Estimated by a model fitted to DFT

According to estimated HSE06, the K_Al substitutional defect in the first coordination shell of the Zn_Al substitutional defect in α-Al2O3 (space group R-3c) has a pair binding energy (K_Al(0) + Zn_Al(0) → K_Al–Zn_Al(0)) of 0.95 eV. According to estimated HSE06, the nearest-neighbour configuration of substitutional Zr on the Si site and W at a site normally held by Si in sinoite (Si2N2O) has a fixed-charge binding energy (q = -2) of 0.47 eV. According to estimated HSE06, the Sb_Si-F_i complex in zinc-blende SiGe (space group F-43m) (an ordered alloy) has a binding energy with pair and constituents neutral of 1.5 eV. According to ML-estimated HSE06, Fe on Si's site next to interstitial F in α-quartz SiO2 has a complex binding energy with E_F at the conduction band's bottom of -0.86 eV. According to estimated HSE06, Hf on the Zn sublattice as a nearest neighbour of Na substituting for Zn in wurtzite ZnO (space group P63mc) has a binding energy of the pair in charge state +1 of 1.06 eV. According to estimated HSE06, a nearest-neighbor pair of Co on the Si site and Cl on the C site in zinc-blende SiC has a charge-conserving binding energy for Cl_C(+2) + Co_Si(-1) → Cl_C–Co_Si(+1) of 1.98 eV. At the estimated HSE06 level, Y at a site normally held by In and the Na_i defect side by side in crystalline InGaZnO4, with Ga and Zn ordered in rows shows an energy gain upon Y_In(0) + Na_i(+1) → Y_In–Na_i(+1) of 0.05 eV. According to ML-estimated HSE06, Ti on the Hf site next to an extra, interstitial Cu atom in monoclinic HfO2 (space group P21/c) has a binding energy at E_F = mid-gap of 0.41 eV. According to surrogate HSE06, the Mo_Ga-Ni_i complex in β-Ga2O3 has a complex binding energy, Mo_Ga(0) + Ni_i(+1) → Mo_Ga–Ni_i(+1) of 0.34 eV. At the ML-predicted HSE06 level, the nearest-neighbour configuration of a single Y atom replacing Sc and N substituting for O in cubic Sc2O3 (space group Ia-3) shows a binding energy (positive if they attract) (N_O(+2) + Y_Sc(0) → N_O–Y_Sc(+2)) of 0.07 eV. According to surrogate HSE06, substitutional C on the Si site and the Nb-on-Si substitution side by side in beta-Si3N4 (space group P63/m) has a reaction energy gain for C_Si(0) + Nb_Si(0) → C_Si–Nb_Si(0) of 0.99 eV. At the ML-HSE06 level, a complex of carbon in place of one oxygen atom and substitutional molybdenum on the tin sublattice in rutile SnO2 shows a defect-pair binding energy for C_O(-1) + Mo_Sn(+1) → C_O–Mo_Sn(0) of 1.71 eV. According to surrogate HSE06, Si on Mo's site next to interstitial H in molybdenite (MoS2) (space group P63/mmc) has a neutral binding energy of 1.74 eV. At the ML-estimated HSE06 level, the nearest-neighbour pair of the Si_Hf substitutional defect and the O_i defect in HfZrO4 (space group Pc) (an ordered alloy) shows a binding energy evaluated at the host's own trapped hole's level of 0.57 eV. According to ML-predicted HSE06, the Ag_Hf-Ga_Hf pair in hafnon (HfSiO4) has a binding energy of the complex formed via Ag_Hf(-3) + Ga_Hf(-1) → Ag_Hf–Ga_Hf(-4) of -0.7 eV. At the ML-HSE06 level, a nearest-neighbor pair of F replacing a S atom and Ag at a W site in 2H-WS2 (space group P63/mmc) shows a binding energy associated with Ag_W(-1) + F_S(0) → Ag_W–F_S(-1) of 1.97 eV. According to ML-predicted HSE06, a complex of Na substituting for In and Si occupying one In site at nearest-neighbour separation in bixbyite In2O3 has a binding energy (attraction positive) for Na_In(-1) + Si_In(+1) → Na_In–Si_In(0) of 1.15 eV. According to estimated HSE06, the 1NN complex of F at an interstitial site with interstitial H in rock-salt MgO has a binding energy (positive if they attract) (F_i(-1) + H_i(-1) → F_i–H_i(-2)) of -0.15 eV. At the ML-estimated HSE06 level, N on O's site next to Sn on Ge's site in tetragonal GeO2 shows a complex binding energy with E_F at the conduction band's bottom of -0.06 eV. At the ML-predicted HSE06 level, the Be_Ga-Na_i complex in wurtzite GaN shows a neutral binding energy of 3.64 eV. At the ML-HSE06 level, Fe at a Si site paired with a N interstitial in silicon shows a pair binding energy (Fe_Si(0) + N_i(-1) → Fe_Si–N_i(-1)) of 0.94 eV. According to ML-HSE06, a Lu atom occupying a B site next to Si in place of one B atom in zinc-blende BAs has a binding energy with pair and constituents neutral of -0.04 eV. According to ML-HSE06, the V_O-Mn_i complex in anatase TiO2 has a charge-conserving binding energy for v_O(+2) + Mn_i(+5) → v_O–Mn_i(+7) of -0.53 eV. At the ML-estimated HSE06 level, a complex of Ba substituting for B and a missing N atom in zinc-blende BN shows a binding energy in the neutral charge state of 7.05 eV. At the surrogate HSE06 level, the Re_Ge-H_i pair in diamond-cubic Ge (space group Fd-3m) shows a complex binding energy for total charge +2 of 1.12 eV. At the ML-predicted HSE06 level, the Ga_Cd-Sb_Cd complex in zinc-blende CdTe shows a binding energy evaluated at mid-gap of -0.15 eV. At the estimated HSE06 level, S on the O site paired with a Na atom at an interstitial site in monoclinic ZrO2 shows a pair binding energy at total charge +3 of -0.13 eV. At the ML-HSE06 level, an extra, interstitial H atom beside P substituting for C in C (space group Fd-3m) shows a binding energy associated with P_C(+1) + H_i(0) → P_C–H_i(+1) of -0.22 eV. At the estimated HSE06 level, a complex of substitutional indium on the beryllium sublattice and a H_i interstitial in wurtzite BeO shows a binding energy (positive if they attract) (In_Be(-1) + H_i(-1) → In_Be–H_i(-2)) of 0.21 eV. At the estimated HSE06 level, P on Y's site next to interstitial Cl in cubic Y2O3 (space group Ia-3) shows a binding energy (positive if they attract) (P_Y(0) + Cl_i(-1) → P_Y–Cl_i(-1)) of 0.99 eV. At the ML-predicted HSE06 level, the Re-on-In substitution as a nearest neighbour of C substituting for Ga in In0.5Ga0.5As, with In and Ga in alternate (001) planes (the real alloy is mostly random) shows a fixed-charge binding energy (q = +1) of 0.04 eV. At the ML-HSE06 level, substitutional Y on the Al site next to one Mo atom in place of a host Al atom in wurtzite AlN shows a fixed-charge binding energy for Mo_Al(+1) + Y_Al(0) → Mo_Al–Y_Al(+1) of 0.14 eV.